Compound  Space group  Method  Bulk modulus B0 [GPa]
Al3NiCo4Fe2  R-3m  ML-DFT (PBEsol)  199
Ni47VGe16  I4/mmm  ML-r2SCAN meta-GGA  214
Pt5Ru3ScZrTh  Pnma  ML-r2SCAN meta-GGA  210
Pd5YAs2  Immm  ML-DFT (PBEsol)  150
Mo3OsIr3  P63/m  ML-r2SCAN+rVV10  350
Al3W2Y4C3  C2/c  ML-DFT-LDA  122
Hf2Be2Y  P-3m1  ML-r2SCAN meta-GGA  81
CoSrSiO4  P63  ML-r2SCAN+U+rVV10  88
AlZnAgY  F-43m  ML-r2SCAN meta-GGA  87
Ac3FrSbAsTe2  P2/m  ML-r2SCAN+rVV10  38
TlLiK2F6  Fm-3m  ML-r2SCAN meta-GGA  45
ScBa5  C2/m  ML-r2SCAN+rVV10  10